Estimated by a model fitted to DFT

surrogate r2SCAN+rVV10 gives Cmcm NbB(001) on Cmce LaOS(201) (remark: this method failed a lab check: work of separation) a work per unit area to separate the interface into two free surfaces of 2.02 J m⁻².
surrogate r2SCAN+rVV10 predicts that the interface between Rh(001) and CeO₂(110) (remark: this method failed a lab check: a work of adhesion's change between two substrates) has a reversible work per unit area to separate the interface into two free surfaces of 1.96 J m⁻².
surrogate r2SCAN+rVV10 predicts that R-3m NaTmS₂(0001) covered by Pa-3 MgSe₂(100) has a work per unit area to separate the interface into two free surfaces of 0.35 J m⁻².
surrogate r2SCAN+rVV10 gives Pm-3m ScRh3(111) on I4/mmm Li2CN2(101) (remark: this method failed a lab check: work of separation) a work per unit area to separate the interface into two free surfaces of 0.96 J m⁻².
surrogate r2SCAN+rVV10 predicts that P-3m1 MgI₂(0001) covered by I4/mmm Bi₂O₂Te(112) has a work per unit area to separate the interface into two free surfaces of 0.22 J m⁻².
surrogate r2SCAN+rVV10 gives P4mm PbTiO₃(210) covered by R-3m Sr₂NI(10-14) a work per unit area to separate the interface into two free surfaces of 2.19 J m⁻².
surrogate r2SCAN+rVV10 gives the interface between Zn(0001) and LiF(001) (remark: this method failed a lab check: a work of adhesion's change between two substrates) a reversible work per unit area to separate the interface into two free surfaces of 0.25 J m⁻².
surrogate r2SCAN+rVV10 predicts that Pm-3m MgAu(111) on Pm-3m NbIr3(100) has a work per unit area to separate the interface into two free surfaces of 3.45 J m⁻².
surrogate r2SCAN+rVV10 gives P42/mnm TaO2(100) on P63/mmc Ru(0001) a work per unit area to separate the interface into two free surfaces of 2.06 J m⁻².
surrogate r2SCAN+rVV10 predicts that R-3m AgScO₂(11-20) covered by P6₃/mmc Ta₄AlC₃(0001) (remark: this method failed a lab check: work of separation) has a work per unit area to separate the interface into two free surfaces of 2.61 J m⁻².
surrogate r2SCAN+rVV10 predicts that Fm-3m PbTe(100) on P42/mnm NiF2(100) has a work per unit area to separate the interface into two free surfaces of 0.52 J m⁻².
surrogate r2SCAN+rVV10 gives I4/m Ti4O5(100) on Pm-3m RbCaF3(100) (remark: this method failed a lab check: work of separation) a work per unit area to separate the interface into two free surfaces of 0.98 J m⁻².
surrogate r2SCAN+rVV10 gives P6₃/mmc Zr₃Al₃C₅(0001) covered by P6₂22 NbGe₂(0001) a work per unit area to separate the interface into two free surfaces of 2.66 J m⁻².
surrogate r2SCAN+rVV10 gives Pm-3m ScPt(111) covered by P6₃/mmc ZrNi₃(0001) a work per unit area to separate the interface into two free surfaces of 3.37 J m⁻².
surrogate r2SCAN+rVV10 gives I4₁/amd ZrSiO₄(100) covered by I4/m Ti₄O₅(100) (remark: this method failed a lab check: work of separation) a work per unit area to separate the interface into two free surfaces of 1.53 J m⁻².
surrogate r2SCAN+rVV10 gives Pnma BaCO₃(101) covered by F-43m ZnS(100) a work per unit area to separate the interface into two free surfaces of 0.76 J m⁻².
surrogate r2SCAN+rVV10 predicts that P41212 SiO2(100) on P-4m2 InGaP2(100) [zincblende (110)] has a work per unit area to separate the interface into two free surfaces of 1.79 J m⁻².
surrogate r2SCAN+rVV10 gives R-3m PtCoO₂(0001) covered by Im-3m W(100) a work per unit area to separate the interface into two free surfaces of 7.07 J m⁻².
surrogate r2SCAN+rVV10 predicts that Cmcm Y3Ge4(001) on I-42m Cu2ZnGeS4(001) (remark: this method failed a lab check: work of separation) has a work per unit area to separate the interface into two free surfaces of 1.67 J m⁻².
surrogate r2SCAN+rVV10 gives P6₃/mmc Ti(0001) covered by Im-3m V(100) a work per unit area to separate the interface into two free surfaces of 4.27 J m⁻².
surrogate r2SCAN+rVV10 gives Pnma YScO₃(110) covered by Fm-3m Pt(111) (remark: this method failed a lab check: work of separation) a work per unit area to separate the interface into two free surfaces of 1.47 J m⁻².
surrogate r2SCAN+rVV10 gives P-6m2 MoP(10-10) covered by R3m NiS(02-21) a work per unit area to separate the interface into two free surfaces of 1.47 J m⁻².
surrogate r2SCAN+rVV10 gives I4/mmm TiGa₃(001) covered by Pm-3m Ti₃AlC(100) a work per unit area to separate the interface into two free surfaces of 3.38 J m⁻².
surrogate r2SCAN+rVV10 gives Immm Nb₃B₄(001) covered by Pm-3m FeNi₃(100) a work per unit area to separate the interface into two free surfaces of 4.62 J m⁻².